Machine-learning estimates, not calculations

Crystal; Symmetry; Case; Theory; Remark; Result
zinc-blende SiGe; F-43m; Ag on Si's site next to Bi on Si's site, an ordered alloy; ML-predicted HSE; -; pair binding energy for Ag_Si′′ + Bi_Si• ⇌ (Ag_Si-Bi_Si)′ (positive = bound) 0.54 eV
tetragonal strontium titanium trioxide; -; nitrogen–rhenium complex (N_O–Re_Ti); ML-estimated HSE; shallow levels aren't counted; (0/-) defect level above the top of the valence band 2.97 eV
baddeleyite-type hafnium(IV) oxide; -; cadmium–sulfur complex (Cd_Hf–S_O); estimated HSE; -; pair binding energy for Cd_Hf′′ + S_O•• ⇌ (Cd_Hf-S_O)× (positive = bound) 1.94 eV
zircon-type hafnium(IV) silicate; I4₁/amd, No. 141; argon interstitial migration, neutral charge state; surrogate r²SCAN; -; migration barrier 0.18 eV
monoclinic gallium sesquioxide; -; cadmium–indium complex (Cd_Ga–In_Ga); ML-predicted HSE; -; pair binding energy for neutral defects (positive = bound) 0.01 eV
zinc-blende gallium(III) antimonide; F-43m, No. 216; tantalum interstitial migration, 3+ charge state; ML-estimated r²SCAN; -; migration barrier 1.63 eV
β-carborundum; -; magnesium–fluorine complex (Mg_Si–Fᵢ); ML-HSE; shallow levels aren't counted; (+/0) defect level above the top of the valence band 0.41 eV
wurtzite beryllium monoxide; P6₃mc, No. 186; carbon–cadmium complex (C_O–Cd_Be); estimated HSE; -; pair binding energy for neutral defects (positive = bound) 1.18 eV
c-diindium trioxide; -; sodium–fluorine complex (Na_In–Fᵢ); ML-estimated HSE; -; pair binding energy for Na_In× + Fᵢ× ⇌ (Na_In-Fᵢ)× (positive = bound) 1.17 eV
B4 zinc monoxide; -; copper–titanium complex (Cu_Zn–Ti_Zn); ML-predicted HSE; -; pair binding energy for Cu_Zn× + Ti_Zn• ⇌ (Cu_Zn-Ti_Zn)• (positive = bound) 0.6 eV
α-aluminum(III) oxide; R-3c, No. 167; iron–zinc complex (Fe_Al–Zn_Al); ML-HSE; -; pair binding energy for Fe_Al•• + Zn_Al× ⇌ (Fe_Al-Zn_Al)•• (positive = bound) 0.25 eV
w-aluminium nitride; -; lanthanum–nitrogen complex (La_Al–N_Al); ML-predicted HSE; -; pair binding energy for neutral defects (positive = bound) 1.06 eV